Within ML-r2SCAN+rVV10, amorphous Au47Ge46Lu7 oxide (remark: a learned potential made the glass) is found to have an energy of formation of -1.5 eV per atom.
Within ML-r2SCAN, MgIn6AgPd8Au3 (space group P6_3/mmc, hexagonal) is found to have a bulk modulus B of 124 GPa.
Fr2Sn3As2Pt4S12 (space group R-3m, rhombohedral) was studied in ML-r2SCAN+rVV10, where its ΔHf equals -0.6 eV per atom.
Within ML-DD-RSH-CAM, Hf at the Hg position (HfHg) in magnesium mercury zinc sulfide Mg2HgZnS4 (space group I-42m, tetragonal) (remark: further charges may be stable) is found to have a (0/+) CTL above the VBM of 3.1 eV.
Within ML-r2SCAN, Ca3GeAs4 (space group Pnma, orthorhombic) is found to have a hole mass of 0.5 m_0.
Within ML-r2SCAN+rVV10 with HSE06 band edges, R-3m Sb2Te3(0001) on P2/c ScNbO4(010) is found to have a valence band offset of the film with respect to the substrate of 3.1 eV.
Within ML-r2SCAN, PtSn in contact with β-Ga2O3(001) is found to have an interfacial energy per unit area (γ_int) of 1.5 J m⁻².
MgNb3C3 (space group P3) was studied in ML-r2SCAN, where its predicted band gap equals 0.0 eV.